| Formula | Symmetry | Method | Remark | Result |
|---|---|---|---|---|
| MgYb<sub>2</sub>O<sub>4</sub>(011) surface | Imma | ML-r2SCAN+U+rVV10 | - | ionization energy 4.9 eV |
| Sn3Ni on amorphous ZrO2 with 4.5 O/nm² between them | - | ML-DFT (r2SCAN) | a learned potential made the glass | unrelaxed work of separation 2.3 J/m² |
| Hf<sub>6</sub>Al<sub>2</sub>Co<sub>3</sub>Si<sub>2</sub>C(110) surface | Pc | ML-DFT (r2SCAN) | - | work function 3.8 eV |
| amorphous Zr<sub>0.32</sub>Ge<sub>0.07</sub>Te<sub>0.27</sub>S<sub>0.34</sub> | - | ML-r2SCAN with HSE06's shift | a learned potential made the glass; this method failed a lab check | predicted Tauc gap 1.5 eV |
| amorphous SiO<sub>2</sub>/HfO<sub>2</sub> gate stack with 75% Ge–25% Li oxide dipole layer | - | ML-DFT (r2SCAN) | a learned potential made the glass; this method failed a lab check; the HfO2 is largely crystalline | threshold shift -0.39 V |
| MgAl<sub>2</sub>O<sub>4</sub>(100) [Fd-3m]/CsPbCl<sub>3</sub>(100) [Pm-3m], fit 2 | - | ML-r2SCAN+rVV10 with HSE06 band edges | - | valence offset (film less substrate) -3.2 eV |
| GeO<sub>2</sub>(101) [P4<sub>2</sub>/mnm]/AlNbO<sub>4</sub>(110) [C2/m], fit 2 | - | ML-r2SCAN+rVV10 with HSE06 band edges | - | valence offset (film less substrate) 0.1 eV |
| Bi(0001)/BaWO<sub>4</sub>(101) interface | - | ML-r2SCAN+rVV10 with HSE06 band edges | - | electron barrier 3.3 eV |